Machine-learning estimates for possibly hypothetical materials.

- K2TcH9 (P-62m): ML-r2SCAN unsigned hydrostatic piezo coefficient dh 0.00 pC/N
- trigonal BiLaAcBO6 (P3m1, no. 156): ML-r2SCAN electronic polarizability 18.2 Å³ per formula unit
- tetragonal Hf5Sc3Cu6BPd6 (I4/mmm, no. 139): ML-r2SCAN elastic tensor component C11 203 GPa
- tetragonal GaMg2CuSe4 (I-42m, no. 121): ML-r2SCAN+rVV10 and r2SCAN highest transverse thin-film piezoelectric coefficient e31,f 0.177 C m⁻²